{"compound": "GeN2Na2", "space_group": "C2/m", "method": "ML-r2SCAN meta-GGA", "electronic polarizability [Å³ per formula unit]": 8.1}
{"compound": "copper magnesium tin sulfide", "space_group": "I-42m", "method": "ML-HSE06 hybrid DFT", "electronic polarizability [Å³ per formula unit]": 26.2}